Surrogate-model predictions

Q: What does ML-estimated r2SCAN give for interstitial manganese (Mn_{i}) diffusion in diamond-cubic germanium (q = +2)?
A: The migration barrier is 0.51 eV.

Task: estimate the ML-predicted r2SCAN result for interstitial tantalum (Ta_{i}) diffusion in 3C-carborundum (q = 0).
Answer: migration barrier 1.53 eV

Task: estimate the surrogate r2SCAN result for interstitial tantalum (Ta_{i}) diffusion in wurtzite aluminium nitride (q = +1).
Answer: migration barrier 1.89 eV

Task: estimate the estimated r2SCAN result for B migration by the interstitial mechanism in ZrO2 in P21/c (monoclinic, charge -1).
Answer: migration barrier 1.68 eV

Q: What does estimated r2SCAN give for Sc migration by the interstitial mechanism in InGaZnO4 in P2/m (ordered crystalline, charge +1)?
A: The migration barrier is 1.1 eV.

Task: estimate the estimated HSE06 result for interstitial cadmium (Cd_{i}) diffusion in garnet Y3Al5O12 (q = +2).
Answer: migration barrier 0.7 eV

Task: estimate the ML-r2SCAN result for In migration by the vacancy mechanism in TiN in Fm-3m (rock-salt, on N's site, paired with a vacancy of N).
Answer: migration barrier 3.58 eV

Task: estimate the ML-predicted HSE06 result for V_{O}-mediated As_{O} diffusion in tetragonal stannous oxide (q = -1).
Answer: migration barrier 2.41 eV